TcTe2 bilayer | ML-r2SCAN+rVV10 (remark: this method failed a lab check) | interlayer separation energy 0.329 J/m²
La8Na7NS14 (space group Cm, No. 8) | ML-r2SCAN meta-GGA | ion-clamped dielectric constant (r²SCAN) 5.09
hexagonal vanadium aluminum carbide (0001)/tetragonal silver indium sulfide (101) stack | ML-r2SCAN+rVV10 with HSE06 band edges (remark: this method failed a lab check) | Schottky barrier Φ_n 0.18 eV
Mg3CdTe4 (space group P-43m, No. 215), diffusion of interstitial tellurium, path: the easiest | ML-r2SCAN on a learned potential's paths | E_m 0.31 eV